Q: What does ML-r2SCAN meta-GGA give for a neutral Fe vacancy in WFe4Pt5 [P4/mmm] (Fe-rich)?
A: The formation energy is 1.29 eV.

Q: What does ML-HSE06 + SOC give for the junction between AlAs$_{0.6875}$Sb$_{0.3125}$ and In$_{0.375}$Al$_{0.5}$Ga$_{0.125}$As, pseudomorphic on GaAs(001) (remark: this method failed a lab check)?
A: The electron barrier from the first layer into the second is 0.08 eV.

Q: What does ML-r²SCAN with hybrid band edges give for Tm$_2$O$_3$/1L MoS$_2$ (remark: a learned potential made the glass; this method failed a lab check; 4f levels left out)?
A: The electron barrier is 3.28 eV.

Task: estimate the ML-r2SCAN meta-GGA result for tin(IV) pyrophosphate [R$\bar{3}$].
Answer: electronic permittivity 2.61

Task: estimate the ML-HSE06 hybrid DFT result for Mg$_{\mathrm{Zn}}$ in ZnAl$_{10}$O$_{16}$ [R3m] (remark: further charges may be stable).
Answer: transition level above valence band (0/-1) 6.22 eV

Task: estimate the ML-r²SCAN with HSE06 band edges result for AlGaAs$_2$(001) covered by NiB (remark: this method failed a lab check).
Answer: electron barrier 0.93 eV

Task: estimate the ML-r2SCAN meta-GGA result for Ta$_{10}$Ga$_6$N [P$\bar{3}$1m].
Answer: bulk modulus 209 GPa

Task: estimate the ML-r2SCAN meta-GGA result for a-SiO$_2$/(Ge,W)O$_x$/a-HfO$_2$ (Ge:W = 50:50 in the interlayer) (remark: a learned potential made the glass; this method failed a lab check; the HfO2 is largely crystalline).
Answer: threshold shift -0.198 V

Task: estimate the ML-r²SCAN+rVV10 with HSE06 band edges result for monolayer PbI2 on Ca2N (remark: this method failed a lab check).
Answer: electron barrier 0.85 eV

Q: What does ML-r2SCAN meta-GGA give for neutral V$_{\mathrm{Cu}}$ in RbCu$_2$S$_3$ [P2$_1$/c] (Cu-rich regime)?
A: The formation energy is 0.83 eV.

Q: What does ML-r2SCAN meta-GGA give for Ti$_2$GaC [P6$_3$/mmc]?
A: The phonon-limited resistivity at 300 K is 14.4 μΩ cm.

Task: estimate the ML-r²SCAN with HSE06's shift result for amorphous Fe58Al28Si14 oxide (remark: a learned potential made the glass; this method failed a lab check).
Answer: predicted Tauc gap 4.12 eV

Q: What does ML-r2SCAN meta-GGA give for BiMg$_3$O$_5$ [P$\bar{1}$] (remark: without LO-TO splitting)?
A: The highest zone-center phonon frequency is 619 cm-1.

Task: estimate the ML-r2SCAN meta-GGA result for the SbMo/SiO$_2$ interface (remark: a learned potential made the glass).
Answer: unrelaxed work of separation 0.04 J/m²

Task: estimate the ML-DD-RSH-CAM result for V$_{\mathrm{O}}$ in Zr(TeO$_3$)$_2$ [P2$_1$/c] (remark: further charges may be stable).
Answer: transition level above valence band (+1/0) 3.47 eV

Q: What does ML-r²SCAN+rVV10 give for Ba3LaGaAs4 [P21/c]?
A: The formation energy is -1.32 eV/atom.

Q: What does an ML model of the study of adsorption in HSE06+D4 (starting from r²SCAN+rVV10's structures) give for the (111) aluminum arsenide surface [F$\bar{4}$3m]?
A: The adsorption energy of CO by HSE06+D4 is -0.68 eV.

Task: estimate the ML-r2SCAN meta-GGA result for Rb$_4$Tl$_3$CoO$_8$ [R$\bar{3}$m].
Answer: predicted band gap 0.87 eV

Q: What does ML-r²SCAN+rVV10 give for Bi$_3$SeBr$_7$ [P3m1]?
A: The hole mass is 3.17 m_e.

Task: estimate the ML-r2SCAN meta-GGA result for KSr$_4$(PO$_4$)$_3$ [R3c] (remark: without LO-TO splitting).
Answer: highest zone-center phonon frequency 1105 cm-1

Q: What does ML-r2SCAN meta-GGA give for In2GaO4 [Fd-3m]?
A: The formation energy is -1.66 eV/atom.

Q: What does ML-r2SCAN meta-GGA give for the (0001) surface of Ti2AlInPt3Au5 [R3m]?
A: The surface energy is 0.82 J/m2.

Task: estimate the ML-r²SCAN with HSE06 band edges result for F$_{\mathrm{S}}$ in ZnP$_2$S$_6$ [C2/c] (remark: further charges may be stable).
Answer: transition level above valence band (+1/0) 1.37 eV

Task: estimate the ML-r2SCAN meta-GGA result for the (100) surface of La2Gd9BiO21 [P-1].
Answer: surface energy 0.94 J/m2

Q: What does ML-r²SCAN+rVV10 give for a-Al$_{12}$Co$_4$Se$_{54}$S$_{30}$ (remark: a learned potential made the glass)?
A: The density is 3.49 g/cm³.

Task: estimate the ML-r2SCAN meta-GGA result for neutral V$_{\mathrm{Se}}$ in Cu$_2$CSe$_3$ [P2] (Se-rich regime).
Answer: formation energy 1.47 eV

Task: estimate the ML-r²SCAN+rVV10 with HSE06 band edges result for monolayer WSi2N4 on PdBi2 (remark: this method failed a lab check).
Answer: electron barrier 0.69 eV

Q: What does ML-r2SCAN meta-GGA give for the (110) Sc$_2$NiSi surface [Fm$\bar{3}$m]?
A: The work function is 3.56 eV.

Q: What does ML-r²SCAN with HSE06 band edges give for Hf$_{\mathrm{Al}}$ in Sr$_3$AlHfTaO$_9$ [P2/c] (remark: further charges may be stable)?
A: The transition level above valence band (+1/0) is 4.86 eV.

Task: estimate the ML-HSE06 hybrid DFT result for C$_{22}$H$_{10}$O$_4$ [Fddd].
Answer: predicted band gap 2.11 eV

Task: estimate the ML-r²SCAN with HSE06 band edges result for N$_{\mathrm{S}}$ in AgMg$_2$InS$_4$ [I$\bar{4}$2m] (remark: further charges may be stable).
Answer: transition level above valence band (0/-1) 1.02 eV

Task: estimate the ML-r2SCAN meta-GGA result for B in Au at 600 K.
Answer: free energy of segregation to grain boundaries -0.24 eV